| crystal | method | remark | n-type SBH [eV] |
|---|---|---|---|
| PtTe–Si(111) interface | ML-r2SCAN with HSE06 band edges | this method failed a lab check | 0.7 |
| AuCu–InP(110) interface | ML-r2SCAN with HSE06 band edges | this method failed a lab check | 0.5 |